Values estimated by a neural network for materials that may not exist (not simulated directly)

an ML model of a dielectric-dependent hybrid with spin–orbit coupling run on PbZr0.5Hf0.5O3/BiGa0.25Sc0.75O3 on BaSnO3(001) (remark: this method failed a lab check) finished: conduction band lineup (BiGa0.25Sc0.75O3 measured from PbZr0.5Hf0.5O3) = -0.16 eV
an ML model of a dielectric-dependent hybrid with spin–orbit coupling run on K0.5Ag0.5TaO3/BiScO3 on SrTiO3(001) (remark: this method failed a lab check) finished: conduction band lineup (BiScO3 measured from K0.5Ag0.5TaO3) = 0.70 eV
an ML model of a dielectric-dependent hybrid with spin–orbit coupling run on interface of Pb0.5Sr0.5HfO3 with KTaO3 on a (001) Ba0.5Pb0.5HfO3 substrate (remark: this method failed a lab check) finished: conduction band lineup (KTaO3 measured from Sr0.5Pb0.5HfO3) = -1.51 eV
an ML model of a dielectric-dependent hybrid with spin–orbit coupling run on KTaO3/BiAlO3 on KTaO3(001) (remark: this method failed a lab check) finished: conduction band lineup (BiAlO3 measured from KTaO3) = -0.43 eV